Predictions of a model fitted to DFT for possibly hypothetical materials (not first-principles results):

We ran ML-r²SCAN+U on orthorhombic SrCrTe4 (strontium chromium telluride) (Cmcm) and found that its shear modulus μ is 10 GPa.